Estimates, from a fitted model

# ML-estimated electronic dielectric constant; ML-estimated Debye temperature [K]; ML-estimated modulus of compression [GPa]
Cs2K2Ca2ReF12 2.05 270 38
H2Se (Pbcm, No. 57) 3.40 170 8
LaNiPH2O2 5.7 350 73
SCl4 3.73 150 7.4
BaLaO4Sc 4.21 410 120
LiTe2F13 1.98 220 15
NaVGeO5 3.86 490 80
TmScO3 (Pnma, No. 62) 4.13 510 180
BaCd2O3 4.66 310 100
Ca6TaSb2CN5 7.0 330 67
B2Mo3O12 3.80 370 30
Sc6Zn5Cd2S16 6.3 320 74
Rh2Se3 23.1 300 120
Ba2Sc3F13 2.38 360 61
Cs4Ce2AgBrCl12 3.07 150 19
Zn3As1.37P0.63 12.2 280 66
Cs3K2Au2Br11 5.6 110 13
LiBr0.01I0.99 3.73 200 20
CoI3 6.2 120 14
YB3O6 3.09 700 160
Ga2CoS4 6.3 290 43
ScI3 4.79 130 14
Al0.28In0.04B0.646Ga0.034N 4.16 970 210
CaF1.94N0.06 2.05 500 80